Estimates from a network trained on simulations

## Sc3GaMo2O12 [Pbcn]
ML-r²SCAN+rVV10 results
elastic modulus c$_{13}$: 121 GPa